Estimates, from a fitted model

# ML-estimated band gap [electron-volts]; ML-estimated modulus of compression [gigapascals]; ML-estimated hardness [gigapascals]; ML-estimated formation enthalpy [eV atom⁻¹]
Ce3Si2S7.99Se0.01Cl | 2.7, 56, 3.11, -1.8
Ge0.1Pb0.92Se0.9S0.08 | 0.29, 48.8, 0.60, -0.46
CsCe2AgSe4 | 1.6, 34.7, 1.65, -1.7
Bi2Cl2O11Se | 4.3, 40.7, 1.68, -0.57
Sr3Co1.36Ir0.64O6 | 0.67, 124, 7.2, -2.3
YBe2Cr5O11 | 3.0, 221, 18.4, -2.7
Fm-3m K2RbAs | 1.0, 17.5, 0.63, -0.47
Na4TiMo4O16 | 3.4, 46.6, 3.07, -2.2
TiIr3Se7 | 0.58, 107, 5.2, -0.63
Tl6TeI4 | 1.8, 16.9, 0.412, -0.52
Pbam Eu2GeS5 | 1.8, 54, 2.88, -1.5
Ga0.3Si0.7 | 0.9, 80, 6.7, 0.00
NaLaGeS4 | 3.3, 32.8, 2.21, -1.5
CdCr1.92V0.08S4 | 1.6, 96, 4.10, -0.9
In0.1Ga0.9Sb | 0.63, 55, 3.96, -0.20
Mg0.12Mn0.88GeN2 | 2.8, 163, 11.0, -0.45
Li2ZnGeTe4 | 1.0, 29.2, 1.96, -0.59
TlZn2(OH)7 | 3.4, 45.4, 1.63, -1.2
Cs2KScF6 | 9.5, 34.1, 1.50, -3.6
Na(AsTe2)2 | 0.9, 22.8, 0.76, -0.25
Sr2NiTe0.94W0.06O6 | 3.7, 142, 7.5, -2.3
Ca11P1.9Ta0.1N10 | 1.9, 85, 6.0, -1.1
TmBiP2O8 | 4.4, 92, 5.8, -2.6
KZn3.8Ni0.2B3O9 | 2.5, 63, 5.7, -2.2